Surrogate-model predictions

ML-HSE06 gives a complex of Mn on the Hf sublattice and one In atom in place of a host Hf atom at nearest-neighbour separation in HfO2 (space group Pca21) an energy lowering upon pairing, In_Hf(-1) + Mn_Hf(+2) → In_Hf–Mn_Hf(+1) of 0.51 eV.
estimated HSE predicts that a C-on-Si antisite neighboring vanadium replacing Si in 3C-SiC (space group #216) has a complex binding energy ((C_{Si}-vanadium_{Si})⁰ from C_{Si}⁰ + vanadium_{Si}⁰, energy cost of separating the pair) of 0.19 eV.
estimated HSE06 predicts that a nearest-neighbor pair of an extra, interstitial iron atom and tin on the gallium site in wurtzite GaN has a binding energy of the neutral pair of 0.06 eV.
surrogate HSE06 gives Lu on Ga's site next to N on As's site in zinc-blende GaAs (space group F-43m) a binding energy in the neutral charge state of 0.62 eV.
ML-HSE06 predicts that the nearest-neighbour configuration of Na occupying one In site and an extra O atom between lattice sites in bixbyite In2O3 has a binding energy of the pair in charge state -2 of 0.53 eV.
estimated HSE06 gives Ag substituting for Si as a nearest neighbour of Sb on the Si sublattice in silicon a neutral complex dissociation energy of 1.12 eV.
estimated HSE06 gives Cd on Ge's site next to Ga on Si's site in SiGe, ordered as zinc blende (the real alloy is random) a Fermi-level-dependent binding energy at mid-gap of -0.16 eV.
ML-predicted HSE06 gives the Mg-on-Zr substitution in the first coordination shell of Al at a site normally held by Zr in HfZrO4 (space group Pc) (an ordered alloy) an energy released by the reaction Al_Zr(0) + Mg_Zr(+1) → Al_Zr–Mg_Zr(+1) of 1.35 eV.
estimated HSE06 predicts that a nearest-neighbor pair of interstitial lithium and magnesium on the aluminum site in B3 AlAs has a binding energy (positive if they attract) (Fermi level at mid-gap) of 0.51 eV.
ML-estimated HSE06 gives a nearest-neighbor pair of a Na interstitial and Ti replacing a Si atom in β-Si3N4 a neutral-state association energy of 2.58 eV.
estimated HSE06 predicts that the Cd_Ga-Mn_i complex in zinc-blende GaP has a binding energy for all-neutral constituents of 1.93 eV.
surrogate HSE06 gives a complex of a Si_Ca substitution and a F interstitial in CaF2 (space group Fm-3m) a binding energy of the complex formed via Si_Ca(+2) + F_i(0) → Si_Ca–F_i(+2) of 0.43 eV.
surrogate HSE06 gives a C atom at an interstitial site beside substitutional Nb on the Ga sublattice in β-Ga2O3 an association energy for Nb_Ga(+2) + C_i(+2) → Nb_Ga–C_i(+4) of -1.35 eV.
estimated hybrid DFT (HSE06) predicts that N on Ge's site next to vanadium (V, which isn't a vacancy) on Ge's site in diamond-cubic Ge (space group Fd-3m) has a binding energy (positive if they attract) (between neutral defects) of 1.91 eV.
ML-predicted HSE06 predicts that a nearest-neighbor pair of an O vacancy and a Ti atom occupying a Sn site in tetragonal SnO has a neutral binding energy of -0.07 eV.
estimated HSE06 gives the first-neighbour pair formed by one Sb atom in place of a host Al atom and the In-on-Al substitution in θ-Al2O3 an energy released by the reaction In_Al(0) + Sb_Al(0) → In_Al–Sb_Al(0) of 0.09 eV.
estimated HSE06 gives the Al_Si-C_Si complex in hafnon, HfSiO4 a neutral-state association energy of 0.99 eV.
ML-HSE06 predicts that Ti on Al's site next to interstitial vanadium (V, which isn't a vacancy) in wurtzite AlN (space group P63mc) has a binding energy (positive if they attract) (Ti_Al(+1) + vanadium_i(+3) → Ti_Al–vanadium_i(+4)) of -1.58 eV.
ML-HSE06 predicts that the nearest-neighbour configuration of O substituting for S and the P-on-S substitution in zinc-blende ZnS has a binding energy of the complex formed via O_S(0) + P_S(0) → O_S–P_S(0) of 0.22 eV.
ML-predicted HSE06 gives interstitial Cl next to interstitial N in zinc-blende BAs an energy gain upon Cl_i(+1) + N_i(-1) → Cl_i–N_i(0) of 1.96 eV.
estimated HSE06 predicts that Ca on In's site next to Mn on In's site in InGaZnO4 (space group P2/m) (an ordered alloy) has a binding energy (positive if they attract) (between neutral defects) of 0.97 eV.
ML-predicted HSE06 gives Si substituting for Cu and interstitial Mn side by side in cuprite (Cu2O) an association energy for Si_Cu(+1) + Mn_i(0) → Si_Cu–Mn_i(+1) of 1.2 eV.
ML-estimated HSE06 gives a P_Zn substitution next to a H atom at an interstitial site in wurtzite ZnO (space group P63mc) a reaction energy gain for P_Zn(+3) + H_i(+1) → P_Zn–H_i(+4) of -1.08 eV.
estimated HSE06 predicts that the Si vacancy next to a Na_i interstitial in low quartz (SiO2) has a binding energy (positive if they attract) (v_Si(-4) + Na_i(+1) → v_Si–Na_i(-3)) of 5.39 eV.
surrogate HSE06 predicts that the Al_Mo-V_S complex in bulk 2H-MoS2 has an energy released by the reaction Al_Mo(-1) + v_S(0) + h⁺ → Al_Mo–v_S(0) of 0.59 eV.
estimated HSE gives a defect pair of a S-on-O substitution and interstitial vanadium in magnesium oxide (MgO) a binding energy (positive if they attract) (Fermi level at the conduction band's bottom) of 0.49 eV.
surrogate HSE06 predicts that the Mn_Sn-Mn_Sn pair in tetragonal rutile SnO2 has a charge-conserving binding energy for Mn_Sn(0) + Mn_Sn(+1) → Mn_Sn–Mn_Sn(+1) of 0.52 eV.
ML-estimated HSE06 predicts that a Li atom at an interstitial site beside a Ge vacancy in rutile GeO2 has a binding energy (positive if they attract) (Fermi level at mid-gap) of 3.56 eV.
ML-HSE06 gives Te on N's site next to interstitial Be in orthorhombic Si2N2O a pair binding energy for a Fermi level at the conduction band's bottom of 0.59 eV.
estimated HSE06 gives a complex of the B_Be substitutional defect and substitutional C on the O site at nearest-neighbour separation in α-BeO an association energy for B_Be(+1) + C_O(+1) → B_Be–C_O(+2) of 0.66 eV.
surrogate HSE06 predicts that one Be atom in place of a host B atom as a nearest neighbour of the Hf-on-B substitution in h-BN (space group P63/mmc) has a binding energy in the neutral charge state of 4.61 eV.